Machine-learning estimates:

With ML-r²SCAN, we obtain for Na2Sr(O2)2 [I-42d] a hole mass of 8.2 m_e.

Calculations on Al3Co on amorphous ZrO2 with ML-r²SCAN (remark: a learned potential made the glass) yield a unrelaxed work of separation of 1.88 J/m².

Calculations on P3₁21 GeO₂(10-10) deposited on C2/m MgV₂O₆(001) with ML-r2SCAN+rVV10 (remark: this method failed a lab check) yield a work of separation of 1.69 J/m².

With ML-r²SCAN, we obtain for LaYPt₄In₂ [P-6m2] a plasma frequency of 4.63 eV.

Calculations on Pnma PtSi(101) on F-43m ScAs(110) with ML-r2SCAN+rVV10 with HSE06 band edges (remark: this method failed a lab check) yield an electron barrier of 0.94 eV.

Calculations on 1L ZrNCl supported on Ti₃C₂Cl₂ with ML-r2SCAN+rVV10 yield a unrelaxed work of separation of 0.23 J/m².

Calculations on the CuZn/6H-SiC(0001) contact with ML-r²SCAN yield an interface energy of 1.92 J/m².

Calculations on Ba₂AuCuAl₄ [Amm2] with ML-r²SCAN yield an estimated band gap of 0.00 eV.